Estimates, from a fitted model

# ML-estimated lattice parameter a [Å]
I41md CoSbO4 | 5.48
Fm-3m Zr3C2Ag | 3.77
EuAs12Ru4 (Im-3, no. 204) | 8.6
ZnY2S0.11Se3.89 (Fd-3m, no. 227) | 11.9
molybdenum holmium arsenide (Mo2HoAs2) (I4/mmm, no. 139) | 3.96
Cd-Ni compound Cd6Ni (I23, no. 197) | 9.5
chromium telluride (CrTe3) (P6_3/mmc, no. 194) | 5.52
Pm-3m SrAgF3 | 4.46
V-Bi compound VBi (I4_1/acd, no. 142) | 4.70
Hf(AuP)2 (P-3m1, no. 164) | 3.84
TeAsPt3 (P4/nmm, no. 129) | 4.63
Eu-Rh-Mg compound Eu4RhMg (F-43m, no. 216) | 12.6
Os-V compound OsV2 (Fd-3m, no. 227) | 5.32
titanium chromium oxide (Ti7Cr3O15) (P6_3/mcm, no. 193) | 6.8
Pm-3n K3.92Mg0.08Ni23 | 5.26
Fm-3m CrFePtRh | 3.87
Y-V-Ru compound Y4VRu5 (P4/mmm, no. 123) | 4.04
Pm-3m ZrTaMoRu | 4.44
Tb-Hf-Al compound Tb0.7Hf0.3Al3 (Pm-3m, no. 221) | 4.94
R-3 Co1.2Fe1.8TeO6 | 6.9
potassium neodymium antimonide (K3NdSb2) (P-3m1, no. 164) | 5.96
Ce7In6Ge1.2Ni6.8 (P6/m, no. 175) | 9.0
I41/amd LuV0.5P0.5O4 | 7.0
P4/mmm YbAu4.57Al8Si0.43 | 7.1
potassium sodium indium bromide (K2NaInBr6) (Fm-3m, no. 225) | 11.2
chromium erbium silicide (Cr2ErSi20) (Fd-3m, no. 227) | 11.1
indium rhodium arsenide (InRh2As2) (I4/mmm, no. 139) | 4.20
P42/mnm Mn0.5Ti0.5O2 | 4.57
lead strontium selenide (Pb0.95Sr0.05Se) (Fm-3m, no. 225) | 6.29
I4/mmm YCu2Si2 | 3.97
I4mm TmFeSn3 | 6.3
Gd0.68Yb0.1Er0.0198Sm0.0002Sc0.2VO4 (I4_1/amd, no. 141) | 7.4